Formula  Method  Remark  ρ [g/cm³]
B$_{15}$Fe$_{63}$W$_{22}$ metallic glass  ML-DFT (r2SCAN)  a learned potential made the glass  10.89